Machine-learning estimates, not calculations

alpha-Al2O3 (space group R-3c), Si-on-O substitution directly beside the S_O substitutional defect / surrogate HSE06 (remark: shallow levels aren't counted) / transition level below conduction band (+4/+2): 5.8 eV
zinc-blende GaAs, V_As defect paired with As on the Ga sublattice at nearest-neighbour distance / ML-estimated HSE06 (remark: shallow levels aren't counted) / transition level below conduction band (0/-1): 0.42 eV
hafnon, HfSiO4, gallium at a hafnium site next to yttrium on the hafnium site / ML-HSE06 (remark: shallow levels aren't counted) / +1/0 level below the conduction band minimum: 7.02 eV
monoclinic ZrO2 (space group P21/c), Cd on the Zr site next to a Fe interstitial / surrogate HSE06 (remark: shallow levels aren't counted) / depth of the -1/-2 level below the CBM: 0.97 eV
monoclinic HfO2 (space group P21/c), Na on Hf's site next to W on Hf's site / estimated HSE06 (remark: shallow levels aren't counted) / transition level below conduction band (-2/-3): 1.41 eV
wurtzite AlN, nearest-neighbor pair of a Mn_i interstitial and Y in place of one Al atom / surrogate HSE06 (remark: shallow levels aren't counted) / depth of the +1/0 level below the CBM: 2.36 eV
InGaZnO4 (space group P2/m), nearest-neighbor pair of a vacant O site and a P_In substitution, an ordered alloy / estimated HSE06 (remark: shallow levels aren't counted) / +4/+2 thermodynamic level below the CBM: 0.86 eV
beta-Si3N4 (space group P63/m), Zr_Si substitution beside iodine on the nitrogen site / ML-predicted HSE06 (remark: shallow levels aren't counted) / +2/+1 thermodynamic level below the CBM: 2.87 eV
4H-SiC, Ga occupying one C site with the N-on-Si substitution as its nearest neighbour / ML-predicted HSE06 (remark: shallow levels aren't counted) / +1/0 transition level relative to the CBM (downward): 2.46 eV
zinc-blende GaSb (space group F-43m), missing Sb atom beside B on the Ga site / surrogate HSE06 (remark: shallow levels aren't counted) / distance of the +1/-1 level below the conduction band: 0.33 eV
β-Ga2O3, Ag on the Ga sublattice immediately neighbouring substitutional Fe on the Ga site / estimated HSE06 (remark: shallow levels aren't counted) / ε(+1/0) measured down from the conduction band edge: 3.39 eV
wurtzite ZnO, Ba replacing a Zn atom next to Sn on the Zn site / surrogate HSE06 (remark: shallow levels aren't counted) / depth of the +2/+1 level below the CBM: 0.1 eV
rhombohedral LaAlO3 (space group R-3c), Si on the Al site paired with a Fe interstitial / ML-HSE06 (remark: shallow levels aren't counted) / CBM-referenced depth of ε(+2/+1): 1.57 eV
Hf0.5Zr0.5O2 in hafnia's polar orthorhombic form, with Hf and Zr in alternate (001) planes, Ba_Zr-Li_i complex / estimated HSE06 (remark: shallow levels aren't counted) / +2/+1 transition level relative to the CBM (downward): 4.97 eV
MgO (space group Fm-3m), O on Mg's site next to Zr on Mg's site / ML-HSE06 (remark: shallow levels aren't counted) / +2/+1 level below the conduction band minimum: 2.92 eV
hexagonal BN, Li_i interstitial beside interstitial hydrogen / ML-estimated HSE06 (remark: shallow levels aren't counted) / E_C − ε(+2/0): 4.02 eV
anatase (TiO2), Ca_Ti-Y_Ti complex / ML-HSE06 (remark: shallow levels aren't counted) / ε(0/-1) measured down from the conduction band edge: 2.59 eV
zircon (ZrSiO4), Sb on Zr's site next to W on Zr's site / ML-HSE06 (remark: shallow levels aren't counted) / CBM-referenced depth of ε(-3/-4): 0.01 eV
zinc-blende GaP (space group F-43m), Be_Ga-C_P complex / ML-HSE06 (remark: shallow levels aren't counted) / E_C − ε(-1/-2): 2.06 eV
hexagonal La2O3 (space group P-3m1), complex of Sr substituting for La and a Cu atom at an interstitial site / ML-predicted HSE06 (remark: shallow levels aren't counted) / transition level below conduction band (+2/+1): 4.74 eV
Si-I, nearest-neighbor pair of an extra, interstitial Na atom and a Fe interstitial / ML-estimated HSE06 (remark: shallow levels aren't counted) / +2/+1 level below the conduction band minimum: 0.81 eV
bixbyite Sc2O3, Y on the Sc site beside Se in place of one O atom / ML-estimated HSE06 (remark: shallow levels aren't counted) / distance of the +2/0 level below the conduction band: 4 eV
zinc-blende SiGe (space group F-43m), nearest-neighbor pair of a Ge interstitial and a Ta atom occupying a Si site, an ordered alloy / ML-estimated HSE06 (remark: shallow levels aren't counted) / depth of the +2/+1 level below the CBM: 0.95 eV
In0.5Ga0.5As, with In and Ga in alternate (001) planes (the real alloy is mostly random), Mg_In-V_Ga complex / surrogate HSE06 (remark: shallow levels aren't counted) / energy of the -1/-2 transition below the conduction band bottom: 0.35 eV
bixbyite In2O3 (space group Ia-3), nearest-neighbor pair of the indium vacancy and calcium at an indium site / ML-HSE06 (remark: shallow levels aren't counted) / +2/+1 thermodynamic level below the CBM: 2.22 eV
zinc-blende InP, complex of a Li atom occupying an In site and a F_i interstitial / estimated HSE06 (remark: shallow levels aren't counted) / -1/-2 thermodynamic level below the CBM: 0.14 eV